{"formula": "interface between NiAl(110) and Pt₂Si(112)", "xc": "ML-r²SCAN+rVV10", "remark": "this method failed a lab check", "work of separation W_sep [J m-2]": 3.15}
{"formula": "F-43m ErAuSn(100) on I-43m Li3NbO4(110)", "xc": "ML-r²SCAN+rVV10", "remark": "this method failed a lab check", "work of separation W_sep [J m-2]": 0.80}
{"formula": "Nb (niobium)", "case": "Ga at infinite dilution", "xc": "ML-r2SCAN", "heat of solution with respect to the pure elemental solute [eV]": -0.79}
{"formula": "VSe₂ contact to GeS monolayer", "xc": "ML-r²SCAN+rVV10 with HSE06 band edges", "remark": "this method failed a lab check", "ΦBn [eV]": 1.90}